Ba2ZnHfS5 (space group Cmc21) by ML-HSE06 → predicted band gap 1.90 eV
Ba2BS6 (space group P21/c) by ML-HSE06 → predicted band gap 3.07 eV
Ir1 Nb1 Te4 (space group Pmn21) by ML-HSE06 → predicted band gap 0.00 eV
O4 Ru1 Y1 (space group P2/c) by ML-HSE06 → predicted band gap 2.29 eV
CuPd7S8 (space group Pm) by ML-HSE06 → predicted band gap 0.00 eV
Na2BeSiSe4 (space group C2/c) by ML-HSE06 → predicted band gap 3.16 eV
H1 Li1 O3 Te1 (space group P21/c) by ML-HSE06 → predicted band gap 4.99 eV
Ge3N4 (space group P21/m) by ML-HSE06 → predicted band gap 3.20 eV
C14H11ReO2S (space group P21) by ML-HSE06 → predicted band gap 3.42 eV
As2 Ba1 Sn2 (space group P42mc) by ML-HSE06 → predicted band gap 0.69 eV
Ga2TeSe (space group R3m) by ML-HSE06 → predicted band gap 1.16 eV
C10H8FNS4 (space group P-1) by ML-HSE06 → predicted band gap 2.05 eV
Au1 Co1 Li2 S4 (space group Pc) by ML-HSE06 → predicted band gap 1.60 eV
Ba28Sr4I7BrN16F8 (space group C2/m) by ML-HSE06 → predicted band gap 1.73 eV
Ba1 Sb4 Sn2 Sr1 (space group R-3m) by ML-HSE06 → predicted band gap 0.00 eV
Na3 Pu1 Sc2 Se6 (space group C2/m) by ML-HSE06 → predicted band gap 2.24 eV